Machine-learning estimates, not calculations

At the ML-predicted r2SCAN+rVV10 level, rock-salt InTe(100) grown on L10 MnPt(110) shows a work of separation of 1.77 J m-2.
At the ML-predicted r2SCAN+rVV10 level, trigonal Zr$_5$Te$_6$(10$\bar{1}$0) grown on rhombohedral CuInO$_2$(01$\bar{1}$2) (remark: this method failed a lab check: work of separation) shows a work of separation of 0.94 J m-2.
At the ML-predicted r2SCAN+rVV10 level, Pm-3m Ni3Si(111) on Fm-3m NiSi2(111) shows a work of separation of 3.28 J m-2.
At the ML-predicted r2SCAN+rVV10 level, cubic LaNi$_2$(100) grown on tetragonal FeNi(001) shows a work of separation of 3.61 J m-2.
According to ML-predicted r2SCAN+rVV10, tetragonal Y$_2$BiO$_2$(001) grown on CaCu5-type ThIr$_5$(0001) has a work of separation of 3.69 J m-2.
According to ML-predicted r2SCAN+rVV10, cubic Ca(111) grown on hexagonal CaAgP(0001) (remark: this method failed a lab check: work of separation) has a work of separation of 1 J m-2.
At the ML-predicted r2SCAN+rVV10 level, P6/mmm YSi2(10-10) on P-3m1 La2O2S(0001) (remark: this method failed a lab check: work of separation) shows a work of separation of 0.83 J m-2.
According to ML-predicted r2SCAN+rVV10, Pt$_3$Sn(111) on LaOCl(001) (remark: this method failed a lab check: a work of adhesion's change between two substrates) has a work of separation of 0.46 J m-2.
At the ML-predicted r2SCAN+rVV10 level, tetragonal CoPt(101) grown on hexagonal Nb$_5$N$_6$(10$\bar{1}$2) shows a work of separation of 2.29 J m-2.
According to ML-predicted r2SCAN+rVV10, Cmcm Hf3AlN(010) on Fm-3m TiC(100) has a work of separation of 3.7 J m-2.
At the ML-predicted r2SCAN+rVV10 level, tetragonal TaMoN(001) grown on bcc Li(100) shows a work of separation of 1.55 J m-2.
At the ML-predicted r2SCAN+rVV10 level, TiAl(101) on TiAl-ended Ti3AlN(111) (antiperovskite structure) (remark: this method has passed no lab check, and failed one on pairs that react) shows a work of separation of 3.97 J m-2.
At the ML-predicted r2SCAN+rVV10 level, orthorhombic MoP$_2$(010) grown on monoclinic Y$_2$SiO$_5$(11$\bar{1}$) (remark: this method failed a lab check: work of separation) shows a work of separation of 0.7 J m-2.
At the ML-predicted r2SCAN+rVV10 level, fcc Au(100) grown on orthorhombic CsS(011) (remark: this method failed a lab check: work of separation) shows a work of separation of 0.46 J m-2.
According to ML-predicted r2SCAN+rVV10, orthorhombic Pd$_3$S(001) grown on zinc-blende AlSb(100) (remark: this method failed a lab check: work of separation) has a work of separation of 2.47 J m-2.
According to ML-predicted r2SCAN+rVV10, orthorhombic PtGe(001) grown on hexagonal VB$_2$(10$\bar{1}$2) has a work of separation of 3.32 J m-2.
According to ML-predicted r2SCAN+rVV10, orthorhombic SrSi$_6$N$_8$(100) grown on tetragonal Ba$_3$In$_2$O$_6$(001) has a work of separation of 1.44 J m-2.
At the ML-predicted r2SCAN+rVV10 level, tetragonal VNi$_3$(112) grown on fcc Pt(100) shows a work of separation of 5.01 J m-2.
At the ML-predicted r2SCAN+rVV10 level, Fm-3m Ag(111) on P-3m1 Nd2O2S(0001) (remark: this method failed a lab check: work of separation) shows a work of separation of 0.8 J m-2.
According to ML-predicted r2SCAN+rVV10, Al(001) on ZrSiO$_4$(101) (remark: this method failed a lab check: a work of adhesion's change between two substrates) has a work of separation of 1.39 J m-2.
According to ML-predicted r2SCAN+rVV10, C15 HfMo$_2$(100) grown on fluorite-type PtIn$_2$(111) has a work of separation of 3.21 J m-2.
At the ML-predicted r2SCAN+rVV10 level, Cmcm BaPd(010) on P4/nbm BaAl2Te4(100) (remark: this method failed a lab check: work of separation) shows a work of separation of 0.43 J m-2.
According to ML-predicted r2SCAN+rVV10, tetragonal TiAl$_3$(001) grown on fcc Pb(110) has a work of separation of 1.74 J m-2.
According to ML-predicted r2SCAN+rVV10, β-Ta$_2$N(10$\bar{1}$0) grown on monoclinic MgWO$_4$(110) (remark: this method failed a lab check: work of separation) has a work of separation of 2.01 J m-2.
At the ML-predicted r2SCAN+rVV10 level, Al(001) on HfC(001) (remark: this method has passed no lab check, and failed one on pairs that react) shows a work of separation of 2.17 J m-2.
At the ML-predicted r2SCAN+rVV10 level, orthorhombic BaAg$_2$(011) grown on body-centered tetragonal In(101) shows a work of separation of 1.14 J m-2.
According to ML-predicted r2SCAN+rVV10, Pm-3m SrMg(111) on P63/mmc Cd(0001) has a work of separation of 1.36 J m-2.
At the ML-predicted r2SCAN+rVV10 level, R-3 MgPSe3(0001) on Fm-3m SnF3(111) shows a work of separation of 0.16 J m-2.
At the ML-predicted r2SCAN+rVV10 level, L21 Co$_2$FeAl(100) grown on rhombohedral Bi(0001) shows a work of separation of 1.79 J m-2.
At the ML-predicted r2SCAN+rVV10 level, monoclinic Gd$_3$BiO$_3$(001) grown on fluorite ThO$_2$(111) shows a work of separation of 0.95 J m-2.
At the ML-predicted r2SCAN+rVV10 level, tetragonal Ta$_4$N$_5$(100) grown on kagome CoSn(10$\bar{1}$0) shows a work of separation of 2.29 J m-2.
At the ML-predicted r2SCAN+rVV10 level, orthorhombic Y$_3$Ge$_4$(001) grown on cubic AlP(110) (remark: this method failed a lab check: work of separation) shows a work of separation of 1.78 J m-2.